Crystal & Symmetry & Functional & Remark & Result \\
\hline
Ba$_5$N$_2$Ge$_2$ & #164 & ML-r²SCAN & - & predicted band gap 0.00 eV \\
single-layer bismuth oxyiodide supported on tin(101) & - & ML-r2SCAN+rVV10 with HSE06 band edges & this method failed a lab check & electron barrier -0.37 eV \\
double-layer VAgP$_2$Se$_6$ & - & ML-r2SCAN+rVV10 & this method failed a lab check & work of separation 0.263 J/m² \\
Sr$_3$SiSe$_5$ & #62 & ML-r2SCAN+rVV10 & - & mean electron mass 0.82 m_e \\
InMgVO$_5$ & #14 & ML-r2SCAN+rVV10 & - & bulk modulus 104 GPa \\
glassy B$_{0.52}$Hf$_{0.48}$O$_{1.16}$N$_{0.387}$ & - & ML-r2SCAN+rVV10 & a learned potential made the glass & formation energy -2.63 eV/atom \\
K$_2$AgVS$_4$ & #156 & ML-r2SCAN+rVV10 & without LO-TO splitting & top optical phonon 494 cm-1 \\
CaCuPt & Imma & ML-r²SCAN & - & bulk modulus 113 GPa \\
Nb$_2$Al$_3$Cr$_3$O$_{12}$F$_{16}$ & #2 & ML-r2SCAN+rVV10 & - & bulk modulus 37.6 GPa \\
La$_8$Zn$_3$Hg$_{21}$(001) surface & #19 & ML-PBEsol & - & surface energy 0.75 J/m2 \\
CuAu(101) deposited on rock salt-type calcium oxide (001) & - & ML-r2SCAN+rVV10 with HSE06 band edges & - & electron barrier 3.16 eV \\
single-layer hafnium disulfide supported on iridium(100) & - & ML-r2SCAN+rVV10 & - & unrelaxed work of separation 2.03 J/m² \\
Gd$_2$W$_2$SO$_{12}$ & #19 & ML-HSE06 & without LO-TO splitting & top optical phonon 1158 cm-1 \\
Na$_5$SiIn$_3$(21$\bar{3}$0) surface & #193 & ML-r²SCAN & - & surface energy 0.35 J/m2 \\
CaGe$_{0.25}$Sn$_{0.75}$O$_3$/lanthanum gallate heterojunction, coherently strained to (001)-oriented CaTiO$_3$ & - & an ML model of a dielectric-dependent hybrid + SOC & this method failed a lab check & electron barrier from the first layer into the second 1.29 eV \\
AgRh4Ga8 & I4/mmm & ML-r²SCAN & - & plasma frequency 4.51 eV \\